Crystal & Space group & System & Method & Remark & Result \\
\hline
TiSn3O8 & Immm & substitutional aluminum impurity at the titanium site (AlTi), Δμ at the growth limit of lowest defect ΔHf & ML-r²SCAN with HSE06 band edges & further charges may be stable & defect formation energy with EF halfway between the VBM and CBM 0.52 eV \\
a-SiO2/(Nb,Pb)Ox/a-HfO2 (Nb:Pb = 75:25 in the interlayer) & - & - & ML-r²SCAN & a learned potential made the glass; this method failed a lab check; the HfO2 is largely crystalline & ΔVth -0.364 V \\
Rb3V4P8N21 & Pnma & - & ML-r²SCAN & - & electron effective mass 4.5 m_0 \\
Ba2ZnCu2HgO6 & P4/mmm & - & ML-r²SCAN and HSE06 & - & static relative permittivity 11.3 \\
SrHfO3/BaxSr1−xZrO3 (x = 0.5) heterojunction on CaSnO3(001) & - & - & an ML model of a dielectric-dependent hybrid+SOC & this method failed a lab check & barrier height for electrons going from SrHfO3 to Ba0.5Sr0.5ZrO3 -0.82 eV \\
β-Al0.5In0.5GaO3/β-AlGaO3 on β-AlIn0.25Ga0.75O3(−201) & - & - & an ML model of a dielectric-dependent hybrid+SOC & this method failed a lab check & barrier height for holes going from β-Al0.5In0.5GaO3 to β-AlGaO3 0.62 eV \\
CsNaHfSe3 & Cmcm & (010) facet, from the bulk band edges & ML-r²SCAN+rVV10 & - & ionization potential 3.03 eV \\
SrCrO4 & I41/a & for T = 300 K & ML-r²SCAN & - & isotope-pure lattice thermal conductivity (LTC) 2.74 W/(m K) \\
Ca4Mn4Si3 & C2/c & - & ML-GGA-PBEsol & - & room-temperature resistivity 196 μΩ-cm \\
Cu6ReP & I213 & (110) facet & an ML model of the study of adsorption in HSE06 (starting from r²SCAN's structures) & - & HSE06 ΔE_ads(O) 0.35 eV \\
YZn12 on an AlGaN2(10-10) substrate & - & - & ML-r²SCAN & - & interfacial energy 1.33 J m-2 \\
Rb(H2S)(SH) & P-1 & - & ML-r²SCAN+rVV10 & - & effective mass of holes 5.0 m_0 \\